* Ho3Zn2Ni4 (320) surface (P-1, no. 2): ML-r2SCAN surface energy σ 1.46 J/m2
* NaMn2Al2Ge5O6 (01-12) surface (R32, no. 155): ML-r2SCAN+U+rVV10 surface energy σ 1.12 J/m2
* WCrCo4ZnAl (P4/mmm), (102) surface: ML-PBEsol surface energy σ 2.82 J/m2
* BaCrN3 (001) surface (P21/m, no. 11): ML-r2SCAN surface energy σ 0.61 J/m2
* Al6Fe4Ni27Sn2Pd9 (100) surface (P4/mmm, no. 123): ML-r2SCAN surface energy σ 2.09 J/m2
* BaZnGa (10-11) surface (P-6m2, no. 187): ML-r2SCAN surface energy σ 0.59 J/m2
* Zn2Ti4N3 (10-12) surface (P-3m1, no. 164): ML-PBEsol surface energy σ 1.61 J/m2
* Ba2TiB12H14 (010) surface (P1, no. 1): ML-r2SCAN surface energy σ 0.31 J/m2
* Ti3Si2PtC (010) surface (Amm2, no. 38): ML-r2SCAN surface energy σ 2.00 J/m2
* Hg8ZnTe9 (C2), (100) surface: ML-r2SCAN+rVV10 surface energy σ 0.26 J/m2
* Al2Tl3In2CuSe8 (P21), (001) surface: ML-r2SCAN+rVV10 surface energy σ 0.30 J/m2
* Tl4ZrTi2O8 (001) surface (C2/m, no. 12): ML-r2SCAN surface energy σ 0.17 J/m2
* Au2Pd2Al (211) surface (Immm, no. 71): ML-r2SCAN surface energy σ 1.22 J/m2
* HfTaAu6 (001) surface (P4/mmm, no. 123): ML-r2SCAN surface energy σ 1.26 J/m2
* Bi2TeSe3 (100) surface (P1, no. 1): ML-r2SCAN+rVV10 surface energy σ 0.32 J/m2
* CsDyZnTe3 (150) surface (Cmcm, no. 63): ML-r2SCAN+rVV10 surface energy σ 0.41 J/m2
* Pr3RhTe4 (112) surface (I-42d, no. 122): ML-r2SCAN+rVV10 surface energy σ 0.81 J/m2
* Fe5P8 (I-43m), (100) surface: ML-r2SCAN surface energy σ 1.62 J/m2
* HgTe (100) surface (Pa-3, no. 205): ML-r2SCAN+rVV10 surface energy σ 0.25 J/m2
* PtAu2ZrO5 (P-1), (110) surface: ML-r2SCAN surface energy σ 0.86 J/m2
* VCuZn (Cmme), (001) surface: ML-r2SCAN surface energy σ 1.39 J/m2
* Ca2ZnSnTe2Se2 (C2), (110) surface: ML-r2SCAN+rVV10 surface energy σ 0.45 J/m2
* Ca2TaN3 (Cmc21), (010) surface: ML-r2SCAN surface energy σ 1.41 J/m2
* ScVO4 (P-1), (001) surface: ML-r2SCAN+rVV10 surface energy σ 0.79 J/m2